Estimates, from a fitted model

For each compound: ML-estimated out-of-plane lattice constant [Angstrom]; ML-estimated Debye characteristic temperature [K]
P4/mmm Ti0.978Zr0.096Al0.463Si0.463 | 6.3 537
P$\bar{6}$2m CeIrSn$_{0.96}$Ge$_{0.04}$ | 4.72 233
I4$_{1}$/amd Lu$_{0.38}$Sm$_{0.62}$VO$_{4}$ | 6.4 402
P4mm SrZr$_{0.0238}$Ru$_{0.1162}$Ti$_{0.56}$Pd$_{0.3}$O$_{3}$ | 7.7 448
P4/nmm NbAsSeS | 10.6 280
I4/mmm TmB2Rh2C | 10.2 343
P6$_{3}$/mcm Zr$_{0.5}$Se$_{0.5}$Br$_{3.1}$ | 14.2 131
I4/mcm KSn$_{4}$Ir | 10.2 183